Task: estimate the ML-r²SCAN result for a neutral missing phosphorus atom in Zn2Ta3P in P4132 (P-rich).
Answer: defect formation enthalpy ΔHf 3.84 eV

Task: estimate the ML-r²SCAN result for a neutral missing platinum atom in Zr4FeSb4RuPt2 in I-42d (Pt-rich).
Answer: defect formation enthalpy ΔHf 2.85 eV

Q: What does ML-r²SCAN give for a neutral missing barium atom in AlAg3Ba2 in Cm (Ba-rich)?
A: The defect formation enthalpy ΔHf is 1.84 eV.

Task: estimate the ML-r²SCAN result for a neutral Se vacancy in Nd2Be(SeO3)4 in P21/c (Se-rich).
Answer: defect formation enthalpy ΔHf 4.66 eV

Task: estimate the ML-r²SCAN result for a neutral missing oxygen atom in TiZr7O16 in P1 (O-rich).
Answer: defect formation enthalpy ΔHf 5.79 eV

Task: estimate the ML-r²SCAN result for a neutral missing rhodium atom in Sn2Rh in Cmce (Rh-rich).
Answer: defect formation enthalpy ΔHf 1.85 eV

Task: estimate the ML-r2SCAN+rVV10 result for a neutral missing ruthenium atom in Ru2CaSb2 in I4/mmm (Ru-rich).
Answer: defect formation enthalpy ΔHf 0.11 eV

Task: estimate the ML-r²SCAN result for a neutral missing oxygen atom in Cu5Tl2O6 in P-31m (O-rich).
Answer: defect formation enthalpy ΔHf 2.03 eV

Task: estimate the ML-r²SCAN result for a neutral missing yttrium atom in Tc3Y2CaGe9 in I4mm (Y-rich).
Answer: defect formation enthalpy ΔHf 4.13 eV

Q: What does ML-r2SCAN+rVV10 give for a neutral missing selenium atom in HgSnSe in R-3m (Se-rich)?
A: The defect formation enthalpy ΔHf is 1.86 eV.

Q: What does ML-r²SCAN give for a neutral Ra vacancy in RaBiS3 in C2/m (Ra-rich)?
A: The defect formation enthalpy ΔHf is 6.38 eV.

Q: What does ML-r2SCAN+rVV10 give for a neutral missing copper atom in Cu4TlCs2Cl7 in Pc (Cu-rich)?
A: The defect formation enthalpy ΔHf is -0.13 eV.